FeCd(SeO₃)₂ [P2₁/c, No. 14]
functional: ML-DFT-HSE06
predicted band gap Eg: 3.5 eV